Estimates, from a fitted model

# ML-estimated highest optical mode frequency [cm^-1]; ML-estimated formation enthalpy [eV/atom]; ML-estimated bulk modulus [GPa]
Al4GeS8 is 516 -1.15 48
CuAgP2Se6 [C2] is 446 -0.18 24
ZnInO3 is 628 -1.77 170
B4Fe3O12Y is 1300 -2.47 180
SmTiGa is 246 -0.49 76
Fe3AsO5F is 872 -1.71 120
AlFe3(NO3)4 is 1333 -1.07 53
Ta2V4Se3O24 is 1090 -1.91 40
K2CuI is 175 -0.73 12
Sr2MnReO6 is 735 -2.52 150
Zr0.2Pr0.8N is 512 -1.74 150
NdIn13Bi6O30 is 695 -1.77 130
Ba0.06OSr0.94 is 312 -3.05 90
AgTe2I is 161 -0.14 25
Cs2TiCdS9P2 is 613 -0.99 23
Ca3Ge2N4 is 757 -0.89 100